Properties predicted by machine learning for known or invented materials (not simulated directly):

With ML-r2SCAN+U, we obtain for the rhombohedral ZnMnO3 (11-23) surface (R-3) (from the bulk band edges) an ionization potential (IP) of 7.22 eV.
With ML-r2SCAN+rVV10 with HSE06 band edges, we obtain for a monoclinic TaSb2(10-1) contact on tetragonal SrS2(100) (remark: this method failed a lab check) an n-SBH of 1.88 eV.
With ML-DFT (r2SCAN), we obtain for triclinic Hg3In2Sn6I14F2Cl8 (P-1) a shear elastic modulus of 3.93 GPa.
With ML-DFT (r2SCAN), we obtain for monoclinic Dy2TiMnZn2Fe6 (C2/m) an electron-phonon resistivity at 300 K of 56 micro-ohm cm.
Calculations on amorphous Y57Zr43 oxide with ML-r2SCAN+rVV10 (remark: a learned potential made the glass) yield a ΔE_f of -3.77 eV/atom.
With ML-r2SCAN+rVV10 with HSE06 band edges, we obtain for Re(10-10)/1L PtSe2 (remark: this method failed a lab check) an n-SBH of 1.52 eV.
With an ML model of the study of a defect (r2SCAN, against HSE06's band edges), we obtain for Sb(Ti) in orthorhombic Ca3Ti2O7 (Cmc2_1) (remark: further charges may be stable) a defect formation energy (DFE) with E_F at the center of the band gap, under defect-favoring growth conditions of -1.15 eV.
Calculations on the orthorhombic Li6In2GaBi3Te12 (130) surface (Imm2) (from the bulk band edges) with ML-hybrid DFT (HSE06) yield an ionization potential (IP) of 5.52 eV.